Machine-learning estimates

With ML-HSE06, we obtain for a molybdenum-for-arsenic substitution in tilasite (CaMg(AsO4)F) (remark: further charges may be stable) an acceptor ionization energy (0/-1) of 5.9 eV.

With ML-r²SCAN with HSE06 band edges, we obtain for germanium(111) with a Be5Au overlayer (remark: this method failed a lab check) an electron barrier height of 0.7 eV.

With ML-LDA, we obtain for MgRhIn (Fdd2) a bulk modulus B0 of 114 GPa.

Calculations on Zr5IrCu4 (P4/mmm) with ML-r²SCAN yield a formation energy per atom of -0.3 eV per atom.

With ML-r²SCAN+U, we obtain for the (01-1) Ag2Mn(SO4)2·2H2O surface (P-1) an E_surf of 0.3 J/m^2.

Calculations on the SiGe (Ge fraction 0.75)/zinc selenide heterojunction on Si0.59Ge0.41(001) with ML-HSE06 with spin–orbit coupling (remark: this method failed a lab check) yield a conduction band offset Ec(ZnSe) − Ec(Si0.25Ge0.75) of 0.0 eV.

Calculations on the (01-18) surface of LaHf3CB3 (R3m) with ML-RPBE yield a ΔE_H (RPBE) of -1.0 eV.

With ML-r²SCAN, we obtain for NaBaPdH3 (P6_3/mmc) an average electron effective mass of 0.6 m₀.

Calculations on Al2Ga2Se4S5 (I41/amd) with ML-HSE06 yield a predicted band gap Eg of 2.2 eV.

With ML-r²SCAN+rVV10, we obtain for a-Ta2O5–SiO2–HfO2 (28.2 mol% Ta2O5, 42.3 mol% SiO2, 29.5 mol% HfO2) (remark: a learned potential made the glass) a mass per unit volume of 6.1 g/cm³.

Calculations on the β-(Al0.375Ga0.625)2O3/β-(Al0.625Ga0.375)2O3 heterojunction on β-Ga2O3(−201) with an ML model of a dielectric-dependent hybrid with spin–orbit coupling (remark: this method failed a lab check) yield a conduction band offset Ec(β-Al1.25Ga0.75O3) − Ec(β-Al0.75Ga1.25O3) of 0.4 eV.

Calculations on silicon(111) with a ZrIr3 overlayer with ML-r²SCAN with HSE06 band edges (remark: this method failed a lab check) yield an electron barrier height of 0.5 eV.

With ML-r²SCAN, we obtain for a-Si0.73Zr0.27O1.26N0.49 (remark: a learned potential made the glass) an εs of 9.

With ML-r²SCAN, we obtain for MgAg2Rh (Fm-3m) a formation energy per atom of -0.1 eV per atom.

With ML-r²SCAN, we obtain for the (211) Ti3Mn surface (Pm-3n) a WF of 3.7 eV.

With ML-r²SCAN+rVV10, we obtain for a-Ge54Te36Sb6Sn4 (remark: a learned potential made the glass) a mass per unit volume of 5.6 g/cm³.

Calculations on the (001) CsCu3Al2 surface (Pmmn) with ML-r²SCAN yield a WF of 1.6 eV.

Calculations on β-AlIn0.25Ga0.75O3/β-Al1.5Ga0.5O3 on β-Al0.25Ga1.75O3(010) with an ML model of a dielectric-dependent hybrid with spin–orbit coupling (remark: this method failed a lab check) yield a valence band offset Ev(β-AlIn0.25Ga0.75O3) − Ev(β-Al1.5Ga0.5O3) of 0.1 eV.

With ML-r²SCAN, we obtain for TiFeCo2Ni2 (Aea2) a bulk modulus B0 of 188 GPa.

With ML-r²SCAN+D4, we obtain for RbNaMgCl4 (Pnma) a formation energy per atom of -2.2 eV per atom.

Calculations on PrAs7S8O4 (I2_12_12_1) with ML-r²SCAN and HSE06 yield an ε(0) of 10.

With ML-r²SCAN, we obtain for AlGaSb2(001) with a Mg2Au overlayer an interfacial energy γ of 0.5 J/m^2.

With ML-HSE06, we obtain for a hydrogen interstitial in Ag3VS4 (P-43m) (remark: further charges may be stable) a charge-state transition level (+1/0) referenced to the VBM of 0.4 eV.

Calculations on amorphous Si64Mg20Sc16 oxide with ML-r²SCAN (remark: a learned potential made the glass) yield an E_form of -3.0 eV per atom.

Calculations on Pt3Sn(111) on sodium chloride (110) (rock salt type) with ML-r²SCAN+rVV10 (remark: this method failed a lab check) yield a work of separation of 0.5 J/m^2.

With ML-r²SCAN, we obtain for Y2Zr3SeO8 (R-3m) (at 300 K) an isotope-pure lattice thermal conductivity (LTC) of 5 W/m·K.

With ML-r²SCAN, we obtain for Nb as a dilute alloying solute in bcc Ta an E_sol relative to the pure solute element of 0.1 eV.

Calculations on RbNa2Ca4YI8Cl6 (P-31c) with ML-r²SCAN+rVV10 yield a hole effective mass mp* of 2.5 m₀.

Calculations on the Al0.875Ga0.125As0.8125P0.1875/In0.3125Ga0.6875As0.1875P0.8125 heterojunction on GaAs(001) with ML-HSE06 with spin–orbit coupling (remark: this method failed a lab check) yield a conduction band offset Ec(In0.3125Ga0.6875As0.1875P0.8125) − Ec(Al0.875Ga0.125As0.8125P0.1875) of 0.1 eV.

Calculations on ordered ZnSnAs1.5P0.5 (C2) with ML-r²SCAN yield an ε(0) of 15.

Calculations on the (031) C6H5K2NaO7 surface (P-1) (from the bulk band edges) with ML-r²SCAN yield an ionization energy of 5.7 eV.

With ML-r²SCAN, we obtain for Ti6CS2 (C2/m) a predicted band gap Eg of 0.0 eV.